ML-r²SCAN+rVV10 predicts that amorphous Ge44Se48Hf8 (remark: a learned potential made the glass) has a modulus of elasticity in tension of 33.6 GPa.
ML-r²SCAN+rVV10 gives a-Ga24As36Sb24S16 (at.%) (remark: a learned potential made the glass) a modulus of elasticity in tension of 46.0 GPa.
ML-r²SCAN+rVV10 gives a-(Al2O3)0.274(HfO2)0.369(PbO)0.268(SiO2)0.089 (remark: a learned potential made the glass) a modulus of elasticity in tension of 93 GPa.
ML-r²SCAN+rVV10 predicts that a-HfO2–Lu2O3 (92.5 mol% HfO2, 7.5 mol% Lu2O3) (remark: a learned potential made the glass) has a modulus of elasticity in tension of 147 GPa.